{"compound": "Ba3MgMnO6", "space_group": "R-3c, #167", "method": "ML-r2SCAN+U", "maximum sphere-projected spin moment [μ_B]": 2.66}